Estimated by a model fitted to DFT

α-Ge, La in place of one Ge atom next to S in place of one Ge atom by ML-estimated HSE06 (remark: shallow levels aren't counted) => thermodynamic 0/-1 level above the valence band 0.59 eV
baddeleyite-type HfO2, Nb_Hf substitution paired with a beryllium interstitial by ML-estimated HSE06 (remark: shallow levels aren't counted) => transition level for +2/+1 relative to the VBM 3.62 eV
orthorhombic Si2N2O, Nb at a site normally held by Si and Sr on the Si sublattice on neighbouring sites by ML-HSE06 (remark: shallow levels aren't counted) => position of the +2/+1 level above the VBM 0.15 eV
zinc-blende SiGe in F-43m, 1NN complex of one Fe atom in an interstitial position with the Si monovacancy, an ordered alloy by ML-predicted HSE06 (remark: shallow levels aren't counted) => -1/-2 level relative to the VBM 0.72 eV
rutile SnO2, Ag_Sn-Ca_Sn complex by ML-HSE06 (remark: shallow levels aren't counted) => E(-1/-2) − E_VBM 1.56 eV
HfZrO4 in Pc, Te_O-H_i pair, an ordered alloy by ML-estimated HSE06 (remark: shallow levels aren't counted) => transition level for -1/-3 relative to the VBM 5.3 eV
bulk 2H-MoS2, Fe occupying one Mo site paired with one Ca atom in place of a host Mo atom at nearest-neighbour distance by estimated HSE06 (remark: shallow levels aren't counted) => (0/-1) level measured from the valence band maximum 0.3 eV
monoclinic ZrO2, 1NN complex of H at an interstitial site with the Te-on-O substitution by ML-HSE06 (remark: shallow levels aren't counted) => transition level above valence band (+5/+3) 0.98 eV
C in Fd-3m, interstitial Li next to interstitial Na by ML-HSE06 (remark: shallow levels aren't counted) => ε(+2/+1) − E_V 2.96 eV
wurtzite GaN, extra, interstitial Cu atom beside substitutional Al on the Ga sublattice by estimated HSE06 (remark: shallow levels aren't counted) => transition level for +2/+1 relative to the VBM 0.58 eV
zinc-blende GaP, P monovacancy and interstitial Cr side by side by ML-estimated HSE06 (remark: shallow levels aren't counted) => +2/+1 thermodynamic level (from VBM) 0.28 eV
rutile TiO2 in P42/mnm, Ga occupying one Ti site adjacent to the Mo-on-Ti substitution by ML-estimated HSE06 (remark: shallow levels aren't counted) => (+1/0) level measured from the valence band maximum 2.38 eV